Estimates, from a fitted model

For each compound: ML-estimated enthalpy of formation ΔH_f [eV/atom]; ML-estimated average volume per atom [Å³ per atom]
Re₆Zn₃UO₂₇, -1.8 16.30
TiUO5, -3.2 14.18
Ni₃Np, -0.28 14.20
PuCaO₃, -3.5 14.34
Ni₅U, -0.25 13.20
PuSrO₃, -3.4 15.48
NpI₄, -1.1 39.9
PbULa₆O₁₃, -3.5 16.75